Source of all values: a machine-learned model estimating the named method's output, not calculations or measurements. Some random noise has been added.

With ML-predicted r2SCAN, the film-substrate work of separation (including relaxation, with the impurity remaining on the surface where it is more stable) for a film of Re(0001) on MoSi2(001) (molybdenum disilicide structure) with a sheet density of 1.1e15 Cl atoms per cm² at the interface (remark: not checked against measurements) is 0.43 J/m².
ML-predicted HSE06 | one Ti atom in an interstitial position and Sb on the O sublattice in adjacent positions in the litharge-type SnO lattice | defect-pair binding energy (all species neutral, positive for attraction) | 0.7 eV
ML-predicted r2SCAN interfacial work of separation for a film of Ir(111) on HfO2(101) (tetragonal zirconia structure) with Zr at an areal density of 6.7 nm^-2 at the interface (remark: not checked against measurements): 1.5 J/m².
ML-predicted r2SCAN film-substrate work of separation (including relaxation, with the impurity remaining on the surface where it is more stable) for the interface between TiN(001) and Ti-ended aluminium diboride-type TiB2(0001) containing S at 9.5 atoms per nm² (remark: not checked against measurements): about 0.9 J/m2.
For a system consisting of the Mg3V cluster in Ge (Fd-3m) with the Zn interstitial attached (remark: all defects neutral), the ML-predicted HSE06 stepwise interstitial binding energy is 2.7 eV.
Evaluating the overall cluster binding energy (all species neutral, positive when more stable than the fully separated parts) for a vacancy with three Ga and one Mg on neighbouring lattice sites in silicon with ML-predicted HSE06 gives 6.0 eV.
For the defect-pair binding energy (all species neutral, positive for attraction) of the 1NN complex of La at a site normally held by Ge with the Se_O substitutional defect in quartz-type GeO2, ML-predicted HSE06 yields 1.6 eV.
Q: What is the ML-predicted HSE06 neutral-state binding energy for one C atom in place of a host Zn atom next to Ta at an interstitial site in ZnS? A: 6.03 eV.
For a system consisting of the Sn/Si(110) heterointerface hosting one Mo atom in an interstitial position (remark: an idealized interface), the ML-predicted r2SCAN segregation energy is -1.7 eV.
The ML-predicted HSE06 prediction for the defect binding energy (pair and separate parts all uncharged, positive means bound) of the nearest-neighbour pair of one Re atom in place of a host W atom and substitutional vanadium on the W site in monolayer WSe2 is 0.8 eV.
Next is the complex formed when an interstitial Li atom joins a single Zn2V defect in silicon (remark: all defects neutral), where ML-predicted HSE06 puts the interstitial trapping energy at about 1.5 eV.
